* CuMnPbCaO<sub>6</sub> (010) surface (space group Pc, No. 7): an ML model of the study of adsorption in HSE06 (starting from r²SCAN's structures) ΔE_H* (HSE06) -2.20 eV
* AlLaSe<sub>3</sub> (space group P2<sub>1</sub>/m, No. 11): ML-r²SCAN and r²SCAN+rVV10 static ε<sub>r</sub> 16.6
* TaCrRa<sub>2</sub>S<sub>6</sub> (space group Fm-3m, No. 225): ML-r²SCAN+U hole effective mass m<sub>p</sub>* 0.97 m0
* CrTi<sub>2</sub>B<sub>2</sub> (110) surface (space group P4/mbm, No. 127): ML-r²SCAN γ<sub>surf</sub> 3.25 J/m^2
* AlPtSc (space group Pbam, No. 55): ML-r²SCAN, quasi-harmonic to first order α<sub>V</sub>/3 at 300 K (r2SCAN) 9.6 ppm/K
* HfSc (space group P-6m2, No. 187): ML-r²SCAN, from the Fermi surface mean plasma frequency 3.48 eV
* InBa<sub>3</sub>N<sub>2</sub> (space group P6<sub>3</sub>/mmc, No. 194): ML-r²SCAN+rVV10 shear elastic modulus 12.5 GPa
* monolayer Sb2Te3 on Rh(110): ML-r²SCAN+rVV10 ideal work of separation (unrelaxed) 3.36 J/m^2
* Zn<sub>2</sub>Si<sub>2</sub>As<sub>3</sub>P (space group C2, No. 5), Si-site vacancy, in the growth that favours it most: ML-r²SCAN with HSE06 band edges (remark: further charges may be stable) ΔH<sub>f</sub> (E<sub>F</sub> = E<sub>VBM</sub> + E<sub>g</sub>/2) 2.16 eV
* C18H18S4 (space group P21/c), temperature: 300: ML-r²SCAN+rVV10 average lattice thermal conductivity κ<sub>L</sub> at 300 K without isotope scattering (Boltzmann transport equation, r2SCAN) 1.46 W m⁻¹ K⁻¹
* Ta<sub>2</sub>Co/6H-SiC(0001): ML-r²SCAN with HSE06 band edges (remark: this method failed a lab check) electron barrier height 0.93 eV
* Al<sub>39.7</sub>Zr<sub>3.9</sub>O<sub>34.4</sub>N<sub>22</sub> glass: ML-r²SCAN+rVV10 (remark: a learned potential made the glass) dens. 3.39 g/cm3
* Tc3Nb on amorphous Al2O3: ML-r²SCAN (remark: a learned potential made the glass; this method failed a lab check) effective metal work function 4.11 eV
* two-layer GeS: ML-r²SCAN+rVV10 (remark: this method failed a lab check) work of adhesion (W<sub>ad</sub>) 0.461 J/m^2
* AlAs<sub>0.9375</sub>P<sub>0.0625</sub>/CdS heterojunction grown on InP(110): ML-HSE06 + SOC (remark: this method failed a lab check) band offset CBM(CdS) − CBM(AlAs<sub>0.9375</sub>P<sub>0.0625</sub>) -0.83 eV
* Cu(001) coating on TiSi(001): ML-r²SCAN+rVV10 (remark: this method failed a lab check) separation work 3.08 J/m^2